Machine-learning estimates, not calculations

surrogate HSE06 predicts that the nearest-neighbour configuration of the Li_Al substitutional defect and interstitial Mn in α-Al2O3 (remark: shallow levels aren't counted) has a transition level above valence band (+3/+2) of 0.83 eV.